# Neural-network predictions for real and hypothetical materials (not first-principles results)

With ML-DD-RSH-CAM with spin-orbit coupling, we obtain for YHf$_{3}$Zr$_{6}$Sc$_{2}$N$_{15}$ (Pmc2$_{1}$) a predicted band gap of 1.24 eV. Calculations on the LaH$_{2}$/GaN(000$\bar{1}$) contact with ML-r2SCAN with HSE06 band edges (remark: this method failed a lab check) yield an electron barrier height of 0.99 eV. With ML-r²SCAN, we obtain for Au$_{3}$Mn on top of a-Al$_{2}$O$_{3}$ (remark: a learned potential made the glass) a W$_{sep}$ (unrelaxed) of 0.69 J m⁻². Calculations on Ca2AsI (R-3m) with ML-r2SCAN and r2SCAN+rVV10 yield an ε(0) of 11.5.